Estimates, from a fitted model

# ML-estimated Debye characteristic temperature [K]; ML-estimated bulk modulus [GPa]; ML-estimated mean atomic volume [Å³]; ML-estimated formation enthalpy [eV per atom]
ReSiPt is 309, 270, 14.04, -0.40
Sr2Mn2CuP2O2 is 314, 75, 16.20, -1.62
Ce3CuGeS7 (P63) is 290, 68, 22.1, -1.75
Zn3Fe2Si6O18 is 566, 131, 11.18, -2.62
VIn3Rh3S4 (vanadium indium rhodium sulfide) is 262, 90, 18.16, -0.66
Ni2CuTe0.2W0.8O6 is 440, 164, 10.36, -1.50
TiPd2Te2 is 185, 64, 20.8, -0.67
Pb1.75Bi0.25Pd is 157, 76, 23.6, -0.27
Si3AgPt is 329, 134, 16.34, -0.22
Sr3AlSi2Bi is 248, 42.5, 29.6, -0.60
V8Si (I4/mmm) is 478, 176, 13.51, -0.24
Ga-Bi-Pb compound GaBi1.8Pb0.2 is 119, 45.0, 28.7, -0.09
K2PtN4O8F2 is 225, 21.0, 14.79, -0.83
CeO0.8624Sc0.0176Sb is 249, 72, 22.9, -2.37
Bi-Pt compound BiPt2 is 183, 164, 18.58, -0.16
ZrP1.6N0.4 is 514, 158, 15.51, -1.15